These calculated values have been blurred a little, so none is exact

HfZrO4 (Pc), W substituting for Hf next to Y substituting for Zr, an ordered alloy
functional: approximate HSE06
defect-pair binding energy for W_Hf(-1) + Y_Zr(-1) → W_Hf–Y_Zr(-2): -0.23 eV